Estimated by a model fitted to DFT

When the Al_i defect directly beside a single C atom replacing Al in alpha-Al2O3 in R-3c is calculated with ML-predicted HSE06 (remark: shallow levels aren't counted), the transition level above valence band (-1/-2) is 6.57 eV.

When the As_O-W_Hf complex in monoclinic HfO2 in P21/c is calculated with ML-predicted HSE06 (remark: shallow levels aren't counted), the transition level above valence band (+3/+1) is 1.69 eV.